Compound & Symmetry & Theory & Remark & Result \\
\hline
Mg$_{0.375}$Cd$_{0.125}$Zn$_{0.5}$O/GaN heterojunction on a (10$\bar{1}$0) GaN substrate & - & ML-HSE06 + spin-orbit coupling & this method failed a lab check & CBO (GaN relative to Mg$_{0.375}$Cd$_{0.125}$Zn$_{0.5}$O) 0.19 eV \\
Rh$_8$SiSb(103) surface & Pmmm & ML-r2SCAN+rVV10 & - & workfunction 4.86 eV \\